Machine-learning estimates for possibly hypothetical materials (not first-principles results).

formula	space group	system	theory	remark	result
Sr₂Ag₂O₃	C2/m	-	ML-HSE06	-	electronic permittivity 4.03
Sr9La6Al27Ga18Pd10	Immm	-	ML-r2SCAN	-	plasma frequency 2.53 eV
Ir (111)–VB (111) (CrB structure) interface	-	-	ML-r2SCAN+rVV10	this method failed a lab check	work of separation 5.33 J/m²
Sr₀.₅Pb₀.₅SnO₃–Ba₀.₅Pb₀.₅Zr₀.₇₅Ti₀.₂₅O₃ heterointerface, (001) orientation, at the in-plane lattice constant of SrZrO₃	-	-	an ML model of a dielectric-dependent hybrid with spin–orbit coupling	this method failed a lab check	hole barrier from the first layer into the second -0.10 eV
NiCrO₄	P-1	(111) surface, from the bulk band edges	ML-HSE06	-	ionization potential 8.52 eV
Ba0.5Sr0.5Sn0.25Ge0.75O3/PbSn0.5Ti0.5O3 on SrTiO3(001)	-	-	an ML model of a dielectric-dependent hybrid with spin–orbit coupling	this method failed a lab check	hole barrier from the first layer into the second -0.90 eV
Re in Cu at 450 K	-	-	ML-r2SCAN	-	free energy of segregation to grain boundaries -0.27 eV
amorphous Si29Zr28Te43 at 2.258 g/cm³	-	-	ML-r2SCAN	a learned potential made the glass	static dielectric constant 19.0
Ga (010)–ScPO₄ (100) (zircon structure) interface	-	-	ML-r2SCAN+rVV10	this method failed a lab check	work of separation 0.52 J/m²
SrCdAsF	P4/nmm	(100) surface, from the bulk band edges	ML-r2SCAN	-	ionization potential 3.76 eV
CaMg₂Sc₆Al₈	C2/m	-	ML-r2SCAN	-	formation energy -0.36 eV per atom
Rb₂HfPBr₅Cl₄	C2/m	-	ML-r2SCAN+rVV10	-	mean electron effective mass 2.05 electron masses
FeTi₂O₅	C2/c	at 300 kelvin	ML-r2SCAN+U	-	isotopically pure lattice thermal conductivity 6.1 W/(m K)
(NH₄)₂ZnF₄	P2₁/c	-	ML-r2SCAN+rVV10	-	hole mass 2.48 m_e
Ce6MgS12	C2/m	-	ML-r2SCAN+rVV10	-	bulk modulus 69 GPa
Ti₄AuSi₇	I2₁2₁2₁	-	ML-r2SCAN	-	resistivity at 300 K 30.9 μΩ cm